Y2Zr2O7 [Fd-3m], neutral Y vacancy, Y-rich by ML-r²SCAN → E_form 12.68 eV
ZnTa2S6 (zinc tantalum sulfide) [P-31m], neutral S-site vacancy (V_S), S-rich by ML-r2SCAN+rVV10 → E_form 2.07 eV
C14H20N2NaO2Se [Cc], neutral N-site vacancy (V_N), N-rich by ML-r2SCAN+rVV10 → E_form 1.36 eV
Na22GdTaNb7O34 [P-1], neutral Ta vacancy, Ta-rich by ML-r²SCAN → E_form 13.83 eV
Pr7Rh8ThO24 (praseodymium rhodium thorium oxide) [R32], neutral O-site vacancy (V_O), O-rich by ML-r²SCAN → E_form 3.38 eV
RhFe4In2Sb (rhodium iron indium antimonide) [I4/mcm], neutral Sb-site vacancy (V_Sb), Sb-rich by ML-r²SCAN → E_form 1.48 eV
Co19Hf26Mo4N13Ta2 [P4/mmm], neutral N-site vacancy (V_N), N-rich by ML-r²SCAN → E_form 3.10 eV
Sr2ZnSi6Ni8Ir [Amm2], neutral Si vacancy, Si-rich by ML-r²SCAN → E_form 2.49 eV
Cr11FeSi24 (chromium iron silicide) [P-1], neutral Cr-site vacancy (V_Cr), Cr-rich by ML-r²SCAN → E_form 2.05 eV
At2Bi3NaO4 [Amm2], neutral O-site vacancy (V_O), O-rich by ML-r²SCAN → E_form 3.42 eV
Sc3Ga5O12 (scandium gallium oxide) [Pm], neutral O-site vacancy (V_O), O-rich by ML-r²SCAN → E_form 4.41 eV
Y-Ni-Pd compound Y3Ni4Pd4 [I-43m], neutral Y-site vacancy (V_Y), Y-rich by ML-r²SCAN → E_form 3.80 eV
Ga5Ni8SrY2Zr2 [P-6m2], neutral Ga-site vacancy (V_Ga), Ga-rich by ML-r²SCAN → E_form 2.56 eV
LaAl4C3N [Cm], neutral N vacancy, N-rich by ML-r²SCAN → E_form 3.72 eV
BeCu2SSnTe3 [Cm], neutral Cu-site vacancy (V_Cu), Cu-rich by ML-r²SCAN → E_form 0.22 eV
Li-Pr-Pt compound LiPr2Pt2 [Immm], neutral Pr-site vacancy (V_Pr), Pr-rich by ML-PBEsol → E_form 2.61 eV
Rh2NiCr [Imm2], neutral Ni vacancy, Ni-rich by ML-r²SCAN → E_form 1.63 eV
copper aluminum oxide [I-42d], neutral Cu-site vacancy (V_Cu), Cu-rich by ML-r2SCAN+rVV10 → E_form -0.11 eV
La3Pd4Ge4 [Immm], neutral La vacancy, La-rich by ML-r²SCAN → E_form 4.43 eV
Co8KMg2O24V4 [P2/m], neutral O-site vacancy (v_O), O-rich by ML-r²SCAN → E_form 2.78 eV
Hf-Rh-In compound Hf2Rh3In2 [R3m], neutral In-site vacancy (V_In), In-rich by ML-r²SCAN → E_form 2.28 eV
BaMgS2 (barium magnesium sulfide) [Pnma], neutral S-site vacancy (V_S), S-rich by ML-r²SCAN → E_form 4.42 eV
BaCuSe4Te2 [I-42m], neutral Se-site vacancy (V_Se), Se-rich by ML-r2SCAN+rVV10 → E_form 0.56 eV
Nb2GaC [P63/mmc], neutral C vacancy, C-rich by ML-r²SCAN → E_form 2.40 eV